ML-r2SCAN+rVV10 gives tetragonal MgNi4S5 (P4_2/mnm, no. 136) an effective mass of electrons of 0.79 m₀.
ML-r²SCAN gives monoclinic BrClF4In2 (P2_1, no. 4) an effective mass of electrons of 0.40 m₀.